Q: What does ML-HSE06 + SOC give for the AlP/GaAs1−xPx (x = 0.875) interface, coherently strained to (110)-oriented Ge (remark: this method failed a lab check)?
A: The hole barrier from the first layer into the second is -0.67 eV.

Q: What does ML-r2SCAN+rVV10 give for the (1 -1 0) surface plane of triclinic ZnPdScF7 (P-1)?
A: The surface energy is 0.61 J/m2.